According to ML-r²SCAN+rVV10, ordered Sr0.5Ca0.5SnTe2 (P2/m) (for T = 300 K) has an isotopically pure lattice thermal conductivity of 1.33 W/(m K).